Properties predicted by machine learning for known or invented materials (not simulated directly):

[ML-DFT-HSE06] amorphous Si0.58Y0.42O0.914N0.584 (remark: a learned potential made the glass): estimated bandgap energy with band tails included = 4.34 eV
[ML-DFT-r2SCAN] amorphous Ge0.57Ta0.43O1.723N0.328 (remark: a learned potential made the glass): estimated bandgap energy with band tails included = 2.93 eV